Estimated by a model fitted to DFT

1. tetragonal TaMoN(001)/orthorhombic hafnium disilicide (021) interface: ML-r2SCAN+rVV10 work of separation 1.57 J m⁻²
2. hexagonal magnesium(10-10)/tetragonal tungsten disilicide (101) interface: ML-r2SCAN+rVV10 work of separation 2.03 J m⁻²
3. R-3m RbYS2(11-20) on P63mc CdS(10-10): ML-r2SCAN+rVV10 work of separation 0.68 J m⁻²
4. hexagonal tungsten mononitride (10-10)/cubic V3Sb(111) interface: ML-r2SCAN+rVV10 work of separation 3.27 J m⁻²